Estimated by a model fitted to DFT

Ni(111) on a TiB(101) substrate by surrogate r²SCAN+rVV10 (remark: this method has passed no lab check, and failed one on pairs that react) => interfacial work of separation 4.03 J m⁻²
cubic MgSe(100)/zircon-type TaBO4(110) by surrogate r²SCAN+rVV10 => interfacial work of separation 0.48 J m⁻²
cubic YH2(111)/hexagonal Mg(10-10) by surrogate r²SCAN+rVV10 => interfacial work of separation 1.19 J m⁻²
tetragonal Ta2Si(112)/hexagonal SrAg5(0001) by surrogate r²SCAN+rVV10 => interfacial work of separation 2.61 J m⁻²
Sb(0001) on a KBr(110) substrate by surrogate r²SCAN+rVV10 (remark: this method failed a lab check: a work of adhesion's change between two substrates) => interfacial work of separation 0.23 J m⁻²
cubic LaPt2(111)/cubic ZnS(110) by surrogate r²SCAN+rVV10 (remark: this method failed a lab check: work of separation) => interfacial work of separation 1.59 J m⁻²
P4/nmm SmSF(001) on P42/ncm AuI(001) by surrogate r²SCAN+rVV10 => interfacial work of separation 0.22 J m⁻²
body-centered tetragonal In(101)/hexagonal AuSn(0001) by surrogate r²SCAN+rVV10 => interfacial work of separation 1.91 J m⁻²
P4/mmm FeNi(100) on P-3m1 HfS2(0001) by surrogate r²SCAN+rVV10 (remark: this method failed a lab check: work of separation) => interfacial work of separation 1.25 J m⁻²
hexagonal Tc(10-10)/hexagonal AlB2(0001) by surrogate r²SCAN+rVV10 => interfacial work of separation 4.47 J m⁻²
cubic SrTiO3(110)/mullite-type Bi2Al4O9(100) by surrogate r²SCAN+rVV10 => interfacial work of separation 0.36 J m⁻²
hexagonal ZrNi3(0001)/cubic CoSi(111) by surrogate r²SCAN+rVV10 => interfacial work of separation 4.05 J m⁻²
face-centered cubic Ni(110)/cubic SrF2(111) by surrogate r²SCAN+rVV10 (remark: this method failed a lab check: work of separation) => interfacial work of separation 0.88 J m⁻²
P21/c Pt5Se4(001) on Pnma MoGe2(001) by surrogate r²SCAN+rVV10 => interfacial work of separation 2.05 J m⁻²
α-Ga(100)/rhombohedral RbTmO2(10-14) by surrogate r²SCAN+rVV10 (remark: this method failed a lab check: work of separation) => interfacial work of separation 0.84 J m⁻²
hexagonal ScB2(10-11)/rhombohedral AlF3(01-12) by surrogate r²SCAN+rVV10 (remark: this method failed a lab check: work of separation) => interfacial work of separation 0.7 J m⁻²
fluorite-type PrH2(111)/hexagonal BN(0001) by surrogate r²SCAN+rVV10 (remark: this method failed a lab check: work of separation) => interfacial work of separation 0.21 J m⁻²
fcc Cu(110)/orthorhombic BaZnF4(010) by surrogate r²SCAN+rVV10 (remark: this method failed a lab check: work of separation) => interfacial work of separation 0.51 J m⁻²
monoclinic NbSe3(001)/4H SiC(11-20) by surrogate r²SCAN+rVV10 (remark: this method failed a lab check: work of separation) => interfacial work of separation 0.89 J m⁻²
Li(110) on a SrMoO4(001) substrate by surrogate r²SCAN+rVV10 (remark: this method failed a lab check: a work of adhesion's change between two substrates) => interfacial work of separation 1.23 J m⁻²
tetragonal MnPd(001)/cubic YMg(100) by surrogate r²SCAN+rVV10 => interfacial work of separation 2.96 J m⁻²
Au(001) on YB6(111) (calcium hexaboride structure) by surrogate r²SCAN+rVV10 (remark: this method has passed no lab check, and failed one on pairs that react) => interfacial work of separation 1.97 J m⁻²
β-Mn-type Mo3Al2C(110)/tetragonal RuIn3(101) by surrogate r²SCAN+rVV10 (remark: this method failed a lab check: work of separation) => interfacial work of separation 3.22 J m⁻²
orthorhombic CaAg(111)/cubic ScAl3(110) by surrogate r²SCAN+rVV10 => interfacial work of separation 1.68 J m⁻²